ML-r²SCAN gives a dilute Ba solute in Ta (space group Im-3m) a solution enthalpy referenced to the pure solute element of 5.01 eV.

ML-r2SCAN+rVV10 gives As and Al on each other's sites in As8Al9 (space group R-3m) (charge: 0) an antisite pair formation energy (nearby sites) of 2.78 eV.

ML-r2SCAN+rVV10 predicts that hexagonal As2VY6 (space group P-62m) has an ωp of 1.41 eV.

ML-r²SCAN gives the Zr3Nb–a-Al2O3 interface, with 2 O/nm² at the interface (remark: a learned potential made the glass; this method failed a lab check) an effective work function (EWF) of 3.70 eV.

ML-r²SCAN gives the (010) triclinic Fe3Mg3O16P4 surface (space group P1) a specific surface energy of 0.69 J m-2.

ML-r2SCAN+U gives orthorhombic Ga2NO4 (space group Imma) (remark: without LO-TO splitting) a highest phonon wavenumber at q = 0 (without LO–TO splitting) of 1214 1/cm.

an ML model of a dielectric-dependent hybrid+SOC gives the KSb0.5Ta0.5O3–SrHfO3 heterointerface (substrate: NdScO3(001)) (remark: this method failed a lab check) an electron barrier from the first layer into the second layer of 1.65 eV.

ML-r²SCAN gives the crystalline SnZr–a-HfO2 interface (remark: a learned potential made the glass) an unrelaxed W_sep of 1.87 J m-2.

ML-r²SCAN predicts that triclinic Ba2Ru2Sb4Zn (space group P-1) has a rigidity modulus of 25.1 GPa.

ML-r2SCAN+U predicts that orthorhombic CaCdCo3Ni3O8 (space group Pna21) has a rigidity modulus of 45.9 GPa.

ML-r²SCAN gives the MoPt2Si3/Si(110) metal-semiconductor junction, with B segregated at the interface an interface energy of 0.89 J m-2.

ML-r²SCAN gives tetragonal HfTi5Zr4 (space group P4/mmm) a compression modulus of 95 GPa.

ML-HSE06+SOC gives the InP0.0625As0.9375–Ga0.6875Al0.3125Sb heterointerface (substrate: GaAs(001)) (remark: this method failed a lab check) a hole barrier from the first layer into the second layer of -0.69 eV.

ML-r²SCAN gives the (001) orthorhombic AgAlCu18Ga4Ti surface (space group Immm) a work function Φ of 4.52 eV.

an ML model of a dielectric-dependent hybrid+SOC gives the β-Ga0.75Al1.25O3–β-In0.25Al0.75GaO3 heterointerface (substrate: β-Al0.25In0.5Ga1.25O3(010)) (remark: this method failed a lab check) an electron barrier from the first layer into the second layer of -0.66 eV.

ML-r2SCAN+rVV10 predicts that 1L-WSe2 in contact with ZrN(100) has an unrelaxed work of adhesion of 0.96 J m-2.

ML-r²SCAN predicts that cubic Ag3O12Rh4Sr (space group Im-3) has an electrical resistivity at 300 K of 65 uOhm cm.

ML-r2SCAN with HSE06 band edges gives the Ni2B/c-BN(110) metal-semiconductor junction (remark: this method failed a lab check) an n-type SBH of 2.80 eV.

ML-r2SCAN+rVV10 gives ZnInSnSb2 (space group R-3m) a rigidity modulus of 19.6 GPa.

ML-r2SCAN+rVV10 with HSE06 band edges gives 1L-SnS2 in contact with Co(0001) (remark: this method failed a lab check) an n-type SBH of 0.40 eV.

an ML model of a learned potential predicts that amorphous Ti46Sb31Ta23 oxynitride with 16% N has a density (d) of 5.37 g/cm³.

ML-HSE06 gives a-Si0.42Y0.28Sc0.18Ti0.12O1.77 (remark: a learned potential made the glass) a predicted Eg including tail states of 4.78 eV.

ML-r2SCAN+rVV10 with HSE06 band edges predicts that the YSe(100) [Fm-3m]/Li2S(111) [Fm-3m] interface (remark: this method failed a lab check) has an n-type SBH of 0.86 eV.

ML-r2SCAN on a learned potential's paths gives Se_i diffusion in tetragonal As2In7Pd21S2Se6 (space group I4/mmm) (path: the easiest) an activation barrier for hopping of 0.81 eV.